Estimates from a network trained on simulations for materials that may not exist:

Compound; Space group; System; Functional; Remark; Valence band maximum below the vacuum level [eV]
tetragonal B2AsSb; P-4m2; (110) facet, from the bulk band edges; ML-r2SCAN; -; 4.75
orthorhombic Al2CuO4F2; Pnma; (100) facet, from the bulk band edges; ML-HSE06; -; 9.33
CsAgF6; Fm-3m; (331) surface, from the bulk band edges; ML-HSE06; -; 10.37
monoclinic AgMgF5; C2/c; (110) facet, from the bulk band edges; ML-HSE06; -; 10.54
C12H10Ho2O16; P-1; (010) surface, from the bulk band edges; ML-r2SCAN+rVV10; 4f levels left out; 6.83
rhombohedral KP20Rh; R-3m; (10-10) facet, from the bulk band edges; ML-r2SCAN+rVV10; -; 4.97
monoclinic Mg3Al2N4; P2_1/c; (100) facet, from the bulk band edges; ML-HSE06; -; 4.90
Rb3MnF7; P4/mbm; (110) surface, from the bulk band edges; ML-r2SCAN+U; -; 6.24
orthorhombic HgMnSe2; Pna2_1; (010) facet, from the bulk band edges; ML-r2SCAN+rVV10; -; 5.85
orthorhombic Ni2(GaS3)F; Pnma; (121) facet, from the bulk band edges; ML-HSE06; -; 6.85
Sm2Te3As4O18; P4/nmm; (111) surface, from the bulk band edges; ML-r2SCAN; 4f levels left out; 6.75
monoclinic Pb2O(SeO4); C2/m; (110) facet, from the bulk band edges; ML-r2SCAN; -; 5.82
Na2Si3P3; C2/m; (100) surface, from the bulk band edges; ML-r2SCAN; -; 3.46
monoclinic Li2BiTaO6; P2/c; (100) facet, from the bulk band edges; ML-r2SCAN; -; 7.28
Cs2Mg3SnP4; Ibam; (100) surface, from the bulk band edges; ML-HSE06; -; 4.04
monoclinic CsRb5BaSi8O20; Cm; (001) facet, from the bulk band edges; ML-HSE06; -; 5.77
Y2S3; Pnma; (101) surface, from the bulk band edges; ML-HSE06; -; 6.09
Sr2Sc2O5; P-3m1; (10-12) surface, from the bulk band edges; ML-r2SCAN; -; 4.21
rhombohedral Al2GeSiTe6; R-3; (3-1-21) facet, from the bulk band edges; ML-HSE06; -; 5.54
orthorhombic YSbS4; Imma; (010) facet, from the bulk band edges; ML-HSE06; -; 6.90
BiCoTeO6; P-31c; (0001) surface, from the bulk band edges; ML-HSE06; -; 5.83
AlMnO3; P-1; (010) surface, from the bulk band edges; ML-r2SCAN+U; -; 6.29
trigonal BaSiTeO6; P-31c; (0001) facet, from the bulk band edges; ML-HSE06; -; 4.80
triclinic AgS2O6F2; P-1; (1-10) facet, from the bulk band edges; ML-HSE06; -; 9.18